Estimated by a model fitted to DFT

[surrogate r2SCAN+rVV10] Fd-3m HfW2(100) on P21/c Ca3WO6(010) (remark: this method failed a lab check: work of separation): work of separation per unit area = 2.32 J m⁻²
[surrogate r2SCAN+rVV10] Fm-3m La(111) on I41md NbAs(101): work of separation per unit area = 3.02 J m⁻²
[surrogate r2SCAN+rVV10] P6₃/mmc K₃Bi(10-10) covered by Fm-3m Pd(100) (remark: this method failed a lab check: work of separation): work of separation per unit area = 1.43 J m⁻²
[surrogate r2SCAN+rVV10] Fm-3m Pb(110) covered by P2₁/m Nb₂Se₃(10-1): work of separation per unit area = 0.62 J m⁻²
[surrogate r2SCAN+rVV10] Cmcm Pd₃Te₂(010) covered by P4₂/mnm Ti₂N(110): work of separation per unit area = 3.6 J m⁻²
[surrogate r2SCAN+rVV10] Pm-3m CoAl(110) on P6/mmm LaGa2(10-11): work of separation per unit area = 2.58 J m⁻²
[surrogate r2SCAN+rVV10] Fm-3m Ir(110) covered by I4/mcm CuAl₂(110): work of separation per unit area = 5.48 J m⁻²
[surrogate r2SCAN+rVV10] Pca2₁ HfO₂(100) covered by P4/nmm Ba₂OTe(001): work of separation per unit area = 0.88 J m⁻²
[surrogate r2SCAN+rVV10] Pm-3m NbRh₃(110) covered by Fm-3m DyH₂(111): work of separation per unit area = 3.06 J m⁻²
[surrogate r2SCAN+rVV10] Fm-3m LaBi(100) covered by Pm-3m HfRu(100): work of separation per unit area = 3.03 J m⁻²
[surrogate r2SCAN+rVV10] Cmcm InPO₄(011) covered by Pm-3m YAg(110) (remark: this method failed a lab check: work of separation): work of separation per unit area = 2.51 J m⁻²
[surrogate r2SCAN+rVV10] P4/nmm BiOI(001) covered by Pm-3m Pd₃Sn(100) (remark: this method failed a lab check: work of separation): work of separation per unit area = 1.03 J m⁻²
[surrogate r2SCAN+rVV10] Fm-3m ZrC(100) covered by P4₂/mnm TaO₂(100): work of separation per unit area = 1.62 J m⁻²
[surrogate r2SCAN+rVV10] Fm-3m Pb(111) covered by Pnma Ru₂Si(100): work of separation per unit area = 2.68 J m⁻²
[surrogate r2SCAN+rVV10] Immm RbO(001) covered by Fm-3m CrN(100): work of separation per unit area = 0.54 J m⁻²
[surrogate r2SCAN+rVV10] P6₃/mmc LiO(10-10) covered by P6₃22 Ni₃N(0001) (remark: this method failed a lab check: work of separation): work of separation per unit area = 0.64 J m⁻²